{"formula": "Hf4BaO9(10-10) slab", "sg": "#150", "case": "from the bulk band edges", "xc": "ML-r2SCAN meta-GGA", "ionization energy [eV]": 6.76}
{"formula": "Pd2BaTe4(0 0 1) slab", "sg": "#11", "case": "from the bulk band edges", "xc": "ML-HSE06 hybrid DFT", "ionization energy [eV]": 3.57}
{"formula": "Mg16Bi6O25(1 0 1) slab", "sg": "#12", "case": "from the bulk band edges", "xc": "ML-HSE06 hybrid DFT", "ionization energy [eV]": 5.11}
{"formula": "Ni3B2O6 kotoite(0 1 1) slab", "case": "from the bulk band edges", "xc": "ML-r2SCAN meta-GGA", "ionization energy [eV]": 6.21}
{"formula": "In4Zn6RaSiP2O20(0001) slab", "sg": "#143", "case": "from the bulk band edges", "xc": "ML-HSE06 hybrid DFT", "ionization energy [eV]": 7.15}
{"formula": "PbCaO2", "sg": "R-3m", "case": "(10-14) surface, from the bulk band edges", "xc": "ML-HSE06 hybrid DFT", "ionization energy [eV]": 4.48}
{"formula": "UMnO4(1 1 0) slab", "sg": "#12", "case": "from the bulk band edges", "xc": "ML-HSE06 hybrid DFT", "ionization energy [eV]": 5.96}
{"formula": "ErO3H3(11-20) slab", "sg": "#176", "case": "from the bulk band edges", "xc": "ML-HSE06 hybrid DFT", "remark": "4f levels left out", "ionization energy [eV]": 6.49}
{"formula": "SrBa5Te6(2 0 1) slab", "sg": "#12", "case": "from the bulk band edges", "xc": "ML-HSE06 hybrid DFT", "ionization energy [eV]": 4.73}
{"formula": "SrSe2(0 0 1) slab", "sg": "#15", "case": "from the bulk band edges", "xc": "ML-HSE06 hybrid DFT", "ionization energy [eV]": 4.95}
{"formula": "Al2Ca2SiTe7(0 0 1) slab", "sg": "#4", "case": "from the bulk band edges", "xc": "ML-r2SCAN meta-GGA", "ionization energy [eV]": 5.55}
{"formula": "TlNaS2(11-23) slab", "sg": "#166", "case": "from the bulk band edges", "xc": "ML-r2SCAN meta-GGA", "ionization energy [eV]": 5.51}
{"formula": "CuSrF4(0 1 0) slab", "sg": "#36", "case": "from the bulk band edges", "xc": "ML-r2SCAN meta-GGA", "ionization energy [eV]": 6.42}
{"formula": "CsCdHfF7", "sg": "Cmcm", "case": "(001) surface, from the bulk band edges", "xc": "ML-HSE06 hybrid DFT", "ionization energy [eV]": 9.59}
{"formula": "BaSbF5", "sg": "Pbcm", "case": "(011) surface, from the bulk band edges", "xc": "ML-HSE06 hybrid DFT", "ionization energy [eV]": 7.46}
{"formula": "CaS(1 0 0) slab", "sg": "#225", "case": "from the bulk band edges", "xc": "ML-HSE06 hybrid DFT", "ionization energy [eV]": 5.40}
{"formula": "V2ZnO6(1 1 0) slab", "sg": "#12", "case": "from the bulk band edges", "xc": "ML-HSE06 hybrid DFT", "ionization energy [eV]": 9.03}
{"formula": "ZnLuCsS3(0 4 1) slab", "sg": "#63", "case": "from the bulk band edges", "xc": "ML-HSE06 hybrid DFT", "ionization energy [eV]": 5.58}
{"formula": "Mg10SrTeAs8(01-12) slab", "sg": "#148", "case": "from the bulk band edges", "xc": "ML-r2SCAN meta-GGA", "ionization energy [eV]": 4.52}
{"formula": "AgThNaAs2(11-20) slab", "sg": "#156", "case": "from the bulk band edges", "xc": "ML-r2SCAN meta-GGA", "ionization energy [eV]": 4.04}
{"formula": "NaSbO3·H2O", "sg": "C2/m", "case": "(10-1) surface, from the bulk band edges", "xc": "ML-HSE06 hybrid DFT", "ionization energy [eV]": 7.88}
{"formula": "CrSi2O5(1 0 1) slab", "sg": "#62", "case": "from the bulk band edges", "xc": "ML-r2SCAN meta-GGA", "ionization energy [eV]": 5.35}
{"formula": "KBrO2F2", "sg": "Cmcm", "case": "(010) surface, from the bulk band edges", "xc": "ML-HSE06 hybrid DFT", "ionization energy [eV]": 8.31}
{"formula": "Zr3InF15(11-20) slab", "sg": "#167", "case": "from the bulk band edges", "xc": "ML-r2SCAN meta-GGA", "ionization energy [eV]": 11.09}